Estimated by a model fitted to DFT

ML-estimated r2SCAN+rVV10 gives a film of tetragonal InBi(001) on cubic Cu3TaS4(100) (remark: this method failed a lab check: work of separation) a work of separation of 0.55 J/m².

ML-estimated r2SCAN+rVV10 gives Pm-3m Pd3Sn(111) on Pm-3m SrHg(111) a work of separation of 2.13 J/m².